Properties predicted by machine learning for possibly hypothetical materials (not first-principles results):

HfSe2 monolayer in contact with Tl (10-10) by ML-r2SCAN+rVV10 with HSE06 band edges (remark: this method failed a lab check) => electron barrier 0.18 eV
BiOCl monolayer in contact with Ti2CCl2 by ML-r2SCAN+rVV10 with HSE06 band edges (remark: this method failed a lab check) => electron barrier 0.04 eV
WSi2N4 monolayer in contact with ZrSiSe by ML-r2SCAN+rVV10 with HSE06 band edges (remark: this method failed a lab check) => electron barrier 1.98 eV
PbI2 monolayer in contact with Tl (0001) by ML-r2SCAN+rVV10 with HSE06 band edges (remark: this method failed a lab check) => electron barrier -0.43 eV
GaSe monolayer in contact with Fe (100) by ML-r2SCAN+rVV10 with HSE06 band edges (remark: this method failed a lab check) => electron barrier 0.99 eV
GeSe monolayer in contact with Sb (0001) by ML-r2SCAN+rVV10 with HSE06 band edges (remark: this method failed a lab check) => electron barrier 1.05 eV
GaS monolayer in contact with Ti (11-20) by ML-r2SCAN+rVV10 with HSE06 band edges (remark: this method failed a lab check) => electron barrier 1.74 eV
MoSe2 monolayer in contact with NbSe2 by ML-r2SCAN+rVV10 with HSE06 band edges (remark: this method failed a lab check) => electron barrier 1.63 eV
PtTe2 monolayer in contact with Ti2CCl2 by ML-r2SCAN+rVV10 with HSE06 band edges (remark: this method failed a lab check) => electron barrier 0.76 eV
α-In2Se3 monolayer (tetrahedral In down) in contact with RuO2 (110) by ML-r2SCAN+rVV10 with HSE06 band edges (remark: this method failed a lab check) => electron barrier 0.96 eV
WSi2N4 monolayer in contact with ZrN (100) by ML-r2SCAN+rVV10 with HSE06 band edges (remark: this method failed a lab check) => electron barrier -0.05 eV
SnO monolayer in contact with CoSi2 (111) by ML-r2SCAN+rVV10 with HSE06 band edges (remark: this method failed a lab check) => electron barrier 1.58 eV
MoSe2 monolayer in contact with Pb (100) by ML-r2SCAN+rVV10 with HSE06 band edges (remark: this method failed a lab check) => electron barrier 0.52 eV
PtS2 monolayer in contact with Ni (111) by ML-r2SCAN+rVV10 with HSE06 band edges (remark: this method failed a lab check) => electron barrier 1.24 eV
phosphorene monolayer in contact with CoSi2 (110) by ML-r2SCAN+rVV10 with HSE06 band edges (remark: this method failed a lab check) => electron barrier 0.58 eV
TiS3 monolayer in contact with HfSiS by ML-r2SCAN+rVV10 with HSE06 band edges (remark: this method failed a lab check) => electron barrier 0.30 eV
HfSe2 monolayer in contact with ZrC (100) by ML-r2SCAN+rVV10 with HSE06 band edges (remark: this method failed a lab check) => electron barrier 0.17 eV
monolayer MoSSe (Se side down) on Al(110) by ML-r2SCAN+rVV10 with HSE06 band edges (remark: this method failed a lab check) => electron barrier 0.59 eV
InSe monolayer in contact with As (0001) by ML-r2SCAN+rVV10 with HSE06 band edges (remark: this method failed a lab check) => electron barrier 0.51 eV
MoSSe monolayer (Se side down) in contact with Ru (0001) by ML-r2SCAN+rVV10 with HSE06 band edges (remark: this method failed a lab check) => electron barrier 0.93 eV
BiOI monolayer in contact with Ag (111) by ML-r2SCAN+rVV10 with HSE06 band edges (remark: this method failed a lab check) => electron barrier -0.57 eV
monolayer GaS on graphite by ML-r2SCAN+rVV10 with HSE06 band edges (remark: this method failed a lab check) => electron barrier 0.99 eV
MoSi2N4 monolayer in contact with TiS2 by ML-r2SCAN+rVV10 with HSE06 band edges (remark: this method failed a lab check) => electron barrier 1.94 eV
monolayer PdSe2 on Sn(100) by ML-r2SCAN+rVV10 with HSE06 band edges (remark: this method failed a lab check) => electron barrier 0.69 eV
PdS2 monolayer in contact with Sn (101) by ML-r2SCAN+rVV10 with HSE06 band edges (remark: this method failed a lab check) => electron barrier 0.49 eV
ZrS3 monolayer in contact with Sb (0001) by ML-r2SCAN+rVV10 with HSE06 band edges (remark: this method failed a lab check) => electron barrier 0.13 eV
GeS monolayer in contact with WSi2 (110) by ML-r2SCAN+rVV10 with HSE06 band edges (remark: this method failed a lab check) => electron barrier 0.89 eV
PtS2 monolayer in contact with Au (100) by ML-r2SCAN+rVV10 with HSE06 band edges (remark: this method failed a lab check) => electron barrier 0.91 eV
monolayer ZrS2 on VN(100) by ML-r2SCAN+rVV10 with HSE06 band edges (remark: this method failed a lab check) => electron barrier 0.31 eV
GaTe monolayer in contact with Co (10-10) by ML-r2SCAN+rVV10 with HSE06 band edges (remark: this method failed a lab check) => electron barrier 0.61 eV
BiOI monolayer in contact with Y (0001) by ML-r2SCAN+rVV10 with HSE06 band edges (remark: this method failed a lab check) => electron barrier -0.76 eV
ZrS2 monolayer in contact with Ta2Se by ML-r2SCAN+rVV10 with HSE06 band edges (remark: this method failed a lab check) => electron barrier 0.26 eV